These calculated values have been blurred a little, so none is exact

formula  space group  system  functional  Fermi-level-dependent binding energy at the conduction band's bottom [eV]
β-Ga2O3  C2/m  nearest-neighbour pair of the Al_Ga substitutional defect and a single Be atom replacing Ga  approximate HSE06  -0.08